Approximate values: calculated results with some random noise added.

Approximate DFT (r2SCAN) predicts the ΔG_seg (bulk → GB) for Ni in Mo at 550 K to be -1.50 eV.
The approximate DFT (r2SCAN) functional places the ΔG_seg (bulk → GB) for gallium in tungsten at 800 K at -0.83 eV.
Approximate DFT (r2SCAN) ΔG_seg (bulk → GB) for chromium in nickel at 650 K: about -0.30 eV.
In the case of Re in Mo at 600 K, the ΔG_seg (bulk → GB) from approximate DFT (r2SCAN) is about -0.39 eV.
Approximate DFT (r2SCAN) | ruthenium in nickel at 750 K | ΔG_seg (bulk → GB) | -0.36 eV
Density functional theory with approximate DFT (r2SCAN) puts the ΔG_seg (bulk → GB) for titanium in copper at 900 K at -0.6 eV.
With the approximate DFT (r2SCAN) functional, the ΔG_seg (bulk → GB) for sodium in ruthenium at 800 K works out to about -0.82 eV.
In the case of silicon in copper at 800 K, the ΔG_seg (bulk → GB) from approximate DFT (r2SCAN) is about -0.43 eV.
For sodium in tantalum at 500 K, the ΔG_seg (bulk → GB) expected from approximate DFT (r2SCAN) is about -1.03 eV.
When titanium in cobalt at 650 K is treated with approximate DFT (r2SCAN), the ΔG_seg (bulk → GB) is about -0.6 eV.
Applied to lead in tungsten at 650 K, approximate DFT (r2SCAN) gives the ΔG_seg (bulk → GB) as about -2.3 eV.
With exchange and correlation described by approximate DFT (r2SCAN), the ΔG_seg (bulk → GB) for indium in rhodium at 500 K is about -0.7 eV.
Entry for cadmium in titanium at 900 K: approximate DFT (r2SCAN) ΔG_seg (bulk → GB) = -0.30 eV.
The value we adopt for the approximate DFT (r2SCAN) ΔG_seg (bulk → GB) of molybdenum in silver at 850 K is about -0.22 eV.
The approximate DFT (r2SCAN) ΔG_seg (bulk → GB) for nitrogen in hexagonal close-packed cobalt at 700 K is about -0.37 eV.
The value we adopt for the approximate DFT (r2SCAN) ΔG_seg (bulk → GB) of fluorine in copper at 450 K is -1.15 eV.
Note on hydrogen in cobalt at 550 K: ΔG_seg (bulk → GB) with approximate DFT (r2SCAN) is -0.49 eV.
